Estimates for ideal, clean interfaces

ML-predicted r2SCAN+rVV10 predicts that P-3m1 Ti2O(0001) on P6/mmm LaCu2(10-10) has a W_sep of 3.5 J m⁻². ML-predicted r2SCAN+rVV10 gives antimony (0001)/Al-terminated titanium aluminum carbide 312 (0001) (remark: this method has passed no lab check, and failed one on pairs that react) a W_sep of 0.9 J m⁻². ML-predicted r2SCAN+rVV10 predicts that cubic tantalum nitride (100) deposited on platinum (100) has a W_sep of 4.4 J m⁻². ML-predicted r2SCAN+rVV10 gives C2/m Ti8Se3(20-1) on I4/mmm Pt2Si(101) a W_sep of 4.3 J m⁻². ML-predicted r2SCAN+rVV10 predicts that Fm-3m GeTe(100) on R-3m Ca2AsI(10-14) has a W_sep of 0.6 J m⁻². ML-predicted r2SCAN+rVV10 predicts that erbium (10-11) deposited on Co2AlSi2 (01-11) has a W_sep of 3.4 J m⁻². ML-predicted r2SCAN+rVV10 predicts that AgScSe2 (10-12) deposited on ZnO2H2 (001) has a W_sep of 1.1 J m⁻². ML-predicted r2SCAN+rVV10 gives copper (110) deposited on indium phosphide (110) (remark: this method failed a lab check: work of separation) a W_sep of 1.8 J m⁻². ML-predicted r2SCAN+rVV10 predicts that ceria (111) deposited on CuScS2 (11-20) has a W_sep of 1.1 J m⁻². ML-predicted r2SCAN+rVV10 predicts that titanium trialuminide (001) deposited on ferroelectric orthorhombic zirconia (100) (remark: this method failed a lab check: work of separation) has a W_sep of 1.8 J m⁻². ML-predicted r2SCAN+rVV10 predicts that dimolybdenum nitride (001) deposited on CsS (011) (remark: this method failed a lab check: work of separation) has a W_sep of 1.2 J m⁻². ML-predicted r2SCAN+rVV10 gives silver (111) deposited on niobium digermanide (0001) a W_sep of 2.2 J m⁻².